Learned estimates of DFT results for real and hypothetical materials (not first-principles results).

ML-r²SCAN+rVV10 run on CaCu₂LuS₆Si (I-42m, #121) finished: mean linear thermal expansion at 300 K = 11.3 ppm/K
ML-r²SCAN+rVV10 run on Ag2HgGeMg2Se2 (C2) (remark: without LO-TO splitting) finished: highest zone-center phonon = 289 cm-1
ML-r²SCAN with HSE06 band edges run on B (R-3m, #166), magnesium interstitial, at the defect's most favorable μ limit (remark: further charges may be stable) finished: formation energy with Fermi level in mid gap = 3.29 eV
ML-DFT (r2SCAN) run on ScAu on InAlAs2(110) finished: interface energy = -0.01 J/m²
ML-r²SCAN with hybrid band edges run on a-Si₀.₈Al₀.₂O₁.₉ gate dielectric on gallium nitride (remark: a learned potential made the glass; this method failed a lab check) finished: electron barrier = 4.00 eV
ML-DFT (r2SCAN) run on CMg₂N₄Ti (C2/m, #12) finished: electronic permittivity by r2SCAN = 6.54
ML-DFT (r2SCAN) run on Ce₄CrW₃ (P4/mmm, #123) finished: shear modulus = 33.8 GPa
ML-r²SCAN+rVV10 run on P6₃/mmc copper aluminum oxide (11-20) grown on Fm-3m cobalt disilicide (110) (remark: this method failed a lab check) finished: work of separation = 1.57 J/m²
ML-r²SCAN+rVV10 run on Cs₂FNbO₃ (I4mm, #107) finished: hole mass = 1.70 m_e
an ML model of a learned potential run on glassy Ge₀.₇₈Ta₀.₂₂O₂.₁₁ finished: density = 4.07 g/cm³
ML-DFT (r2SCAN) run on B₂CsO₆Ta (Pmn2₁, #31), temperature: 300 K finished: isotopically pure lattice thermal conductivity = 1.90 W/(m K)
ML-r²SCAN with HSE06 band edges run on HfGe contact on cadmium selenide (0001) (remark: this method failed a lab check) finished: electron barrier = -0.45 eV
ML-DFT (r2SCAN) run on crystalline Zr3ScC4 on amorphous SiO2 (remark: a learned potential made the glass) finished: unrelaxed work of separation = 2.71 J/m²
ML-DFT (r2SCAN) run on Al₂Fr₂O₇Sb₂(10-13) surface (P-3m1, #164), from the bulk band edges finished: ionization potential = 5.49 eV
an ML model of a learned potential run on glassy Ge₀.₄₆Si₀.₀₄Sb₀.₃₇S₀.₁₃ finished: density = 5.02 g/cm³
ML-r²SCAN+rVV10 run on glassy Si₀.₅₅Al₀.₃₁Mg₀.₁₄O₁.₇₀₅ (remark: a learned potential made the glass) finished: density = 2.58 g/cm³
ML-r²SCAN+rVV10 with HSE06 band edges run on film of R-3m copper indium oxide (11-20) on R-3 chromium(III) chloride (0001) finished: valence offset (film less substrate) = 2.51 eV
ML-r²SCAN+rVV10 run on Mg₄OSe₃(110) surface (Pmn2₁, #31), from the bulk band edges finished: ionization potential = 6.36 eV
ML-HSE06 + spin-orbit coupling run on Hg0.5625Zn0.4375S/ZnSe on In0.75Al0.25As(001) (remark: this method failed a lab check) finished: hole barrier from the first layer into the second = -0.17 eV
ML-DFT (r2SCAN) run on AgIrO₄Rh (Imma, #74) finished: bulk modulus = 168 GPa
ML-r²SCAN+rVV10 run on Fm-3m cadmium selenide (100) grown on I4/mmm Ca₂ZnN₂ (001), fit 2 (remark: this method failed a lab check) finished: work of separation = 0.76 J/m²
an ML model of the study of adsorption in HSE06+D4 (starting from r²SCAN's structures) run on Al₇O₁₆Sr₆(100) surface (I-43d, #220) finished: adsorption energy of O by HSE06+D4 = -1.02 eV
ML-r²SCAN+rVV10 run on glassy In₀.₄₈Ge₀.₃₅Sn₀.₁₇O₁.₇₆ (remark: a learned potential made the glass) finished: Young's modulus = 99 GPa
ML-r²SCAN with HSE06's shift run on glassy Zr₀.₅₅Si₀.₃₃Hf₀.₁₂O₂ (remark: a learned potential made the glass; this method failed a lab check) finished: predicted Tauc gap = 5.40 eV
ML-r²SCAN+rVV10 run on C₁₈CaP (P6₃/mmc, #194) finished: mean linear thermal expansion at 300 K = 7.5 ppm/K
ML-hybrid DFT (HSE06) run on O₂Ti (Pbcn, #60), chromium dopant on a titanium site (remark: further charges may be stable) finished: transition level above valence band (0/-1) = 1.62 eV
ML-DFT (r2SCAN) run on BrTe₁₅V₁₆ (P-1, #2) finished: predicted band gap = 0.05 eV
ML-DFT (r2SCAN) run on glassy GeTaOxNy (Ge:Ta = 91:9, O:N = 85:15) (remark: a learned potential made the glass) finished: formation energy = -1.93 eV/atom
ML-r²SCAN+rVV10 run on CuPd (110) bonded to matlockite-structured bismuth oxychloride (001) (remark: this method failed a lab check) finished: work of separation = 0.57 J/m²
ML-RPBE run on AlHg₁₂Na₃Sn(100) surface (Pbcm, #57) finished: adsorption energy of CO by RPBE = -0.01 eV
ML-r²SCAN+rVV10 with HSE06 band edges run on film of F-43m indium phosphide (111)B on P6₃mc beryllium oxide (0001)B, fit 2 finished: valence offset (film less substrate) = 3.49 eV
ML-hybrid DFT (HSE06) run on Al₂BaSe₂Te₂ (P2/m, #10) finished: predicted band gap = 2.78 eV